crystal & space group & functional & sub-gap reflectivity R \\
\hline
silver metaborate & No. 15 & ML-DFT-HSE06 & 0.090 \\
MgCaRaP2 & No. 36 & ML-DFT-HSE06 & 0.212 \\
Cr3GaCd2S8 & No. 166 & ML-DFT-HSE06 & 0.207 \\
lithium fluoroborate & No. 62 & ML-DFT-HSE06 & 0.0240 \\
WFeGaMgO6 & No. 7 & ML-DFT-HSE06 & 0.153 \\
Sr3Al2P4 & Pnnm & ML-DFT-HSE06 & 0.204 \\
AlZn2AgO4 & No. 121 & ML-DFT-HSE06 & 0.101 \\
BiInMgCeO6 & No. 143 & ML-DFT-HSE06 & 0.144 \\
BiNaBaS3 & No. 11 & ML-DFT-HSE06 & 0.176 \\
MoAgBa2O6 & No. 12 & ML-DFT-HSE06 & 0.190 \\
Mo2RbCsO7 & No. 7 & ML-DFT-HSE06 & 0.071 \\
WAl6O12 & No. 148 & ML-DFT-HSE06 & 0.100 \\
MoW11O36 & No. 47 & ML-DFT-HSE06 & 0.174 \\
Mn3In2P2F22 & Immm & ML-DFT-HSE06 & 0.0304 \\
ScInO3 & No. 161 & ML-DFT-HSE06 & 0.116 \\
NaLi2SbS4 & Pmn21 & ML-DFT-r2SCAN & 0.112 \\